A fitted model's guesses for materials that may not exist (not simulated directly).

compound & symmetry & theory & result \\
\hline
tetragonal Ni2CsS2 & I4/mmm & ML-r2SCAN meta-GGA & maximum local spin magnetic moment μ_spin within a sphere 0.92 μ_B \\
AlCd2Au18 & I4/m & ML-r2SCAN meta-GGA & 66 component of the elastic stiffness tensor in Voigt notation 19.4 GPa \\
monoclinic ordered Rb0.5K0.25Cs0.25Br & P2/m & ML-r²SCAN+rVV10 & atomization energy per atom with SOC 3.06 eV per atom \\
rhombohedral CoMg2S3O14 & R-3m & ML-r²SCAN+U & m_e* (DOS) 11.8 m₀ \\
Ba3As6Pd2S16 & P2 & ML-r²SCAN+rVV10 and r²SCAN & largest effective transverse piezoelectric coefficient of a clamped film 0.223 C/m² \\
tetragonal GaInZnSe4 & I-4 & ML-r²SCAN+rVV10 and r²SCAN & largest longitudinal piezoelectric voltage constant 33 mV m/N \\
tetragonal GeS2 & I-42d & ML-HSEsol & net magnetic moment μ 0.000 μ_B/atom \\
monoclinic C13H11BrN2Pt3Mo & P2_1 & ML-r²SCAN+rVV10 & energy separation between the two lowest conduction bands 0.04 eV \\